Estimates for ideal, clean interfaces

formula, theory, remark, result
CuZn(110) on N-ended MoN(11−20) (δ-MoN structure), estimated r2SCAN+rVV10, "this method has passed no lab check, and failed one on pairs that react", ideal work of separation (W_sep) 1.3 J m⁻²
orthorhombic Ba2ZnSb2 (010) on top of HfO2 (010) [Pbca], estimated r2SCAN+rVV10, -, separation work 1.1 J m⁻²
orthorhombic Ta5B6 (111) on top of fcc Pt (100), estimated r2SCAN+rVV10, -, separation work 5.1 J m⁻²
cubic ZrRu (111) on top of CsCl-type HoHg (111), estimated r2SCAN+rVV10, -, separation work 3.5 J m⁻²
Fm-3m ThP(100) on Im-3m Li(100), estimated r2SCAN+rVV10, -, separation work 1.1 J m⁻²
tetragonal SrNb4O6 (001) on top of rhombohedral PdCoO2 (01-12), estimated r2SCAN+rVV10, -, separation work 1.8 J m⁻²
anti-ThCr2Si2-type Gd2BiO2 (101) on top of tetragonal TeO2 (100), estimated r2SCAN+rVV10, this method failed a lab check: work of separation, separation work 1.3 J m⁻²
bcc Li (110) on top of cubic V3Si (100), estimated r2SCAN+rVV10, -, separation work 2.1 J m⁻²
cubic CoSi (111) on top of cubic Ge (111), estimated r2SCAN+rVV10, this method failed a lab check: work of separation, separation work 2.6 J m⁻²
orthorhombic FeAl6 (001) on top of TiO2 (100) [P4_2/mnm], estimated r2SCAN+rVV10, this method failed a lab check: work of separation, separation work 1.3 J m⁻²
I-4 Zr3Te(101) on P63/mmc WSe2(0001), estimated r2SCAN+rVV10, this method failed a lab check: work of separation, separation work 0.8 J m⁻²
hexagonal Ta3AlC2 (0001) on top of MAX-phase Ti2GaN (0001), estimated r2SCAN+rVV10, -, separation work 6.2 J m⁻²
I4/mcm Cr5B3(101) on F-43m ZnS(110), estimated r2SCAN+rVV10, this method failed a lab check: work of separation, separation work 2.2 J m⁻²
hexagonal LiPd (10-11) on top of tetragonal MoO2 (001), estimated r2SCAN+rVV10, -, separation work 2.3 J m⁻²
TiB (210) covered by Ce (111), estimated r2SCAN+rVV10, "this method has passed no lab check, and failed one on pairs that react", ideal work of separation (W_sep) 3 J m⁻²
hexagonal Ho (0001) on top of L12 VIr3 (111), estimated r2SCAN+rVV10, -, separation work 4.3 J m⁻²
tetragonal TaMoN (001) on top of cubic BaO (100), estimated r2SCAN+rVV10, this method failed a lab check: work of separation, separation work 1 J m⁻²
hexagonal Ti2InN (0001) on top of monoclinic CuNbO3 (021), estimated r2SCAN+rVV10, this method failed a lab check: work of separation, separation work 3.5 J m⁻²
monoclinic YTaO4 (001) on top of cubic SrTiO3 (110), estimated r2SCAN+rVV10, -, separation work 1.8 J m⁻²
orthorhombic YGe3 (010) on top of tetragonal InGaSb2 (001) [zincblende (100)], estimated r2SCAN+rVV10, this method failed a lab check: work of separation, separation work 1.7 J m⁻²
Fm-3m Cu(111) on P63mc CuI(0001)B, estimated r2SCAN+rVV10, this method failed a lab check: work of separation, separation work 0.9 J m⁻²
bcc Nb (110) on top of tetragonal CoSn2 (110), estimated r2SCAN+rVV10, -, separation work 3 J m⁻²
PtSi (111) covered by Ni (111), estimated r2SCAN+rVV10, "this method has passed no lab check, and failed one on pairs that react", ideal work of separation (W_sep) 3.5 J m⁻²
α-Th (111) on top of orthorhombic RuSb2 (010), estimated r2SCAN+rVV10, this method failed a lab check: work of separation, separation work 2.5 J m⁻²